Estimates, from a fitted model

Q: What is the ML-estimated elastic constant C44 of Ni5As4?
A: 46 gigapascals.
For the model, Cr2Li2SiSe6 gets an ML-estimated band gap of 1.20 electron volts.
TiH8Cl2OF4 | ML-estimated volume per atom | 12.04 Å³ per atom
Correction: the ML-estimated coefficient of thermal expansion of Zr2OC (P63/mmc) is 8.5 10⁻⁶/K.